# Approximate values from a learned model for real and hypothetical materials

ML-r2SCAN meta-GGA gives Y4CN2 [R-3m, rhombohedral] an electron-phonon resistivity at 300 K of 28.8 uOhm cm.
ML-PBEsol + SOC predicts that V12FePt3 [Pmmm, orthorhombic] has an electron-phonon resistivity at 300 K of 78 uOhm cm.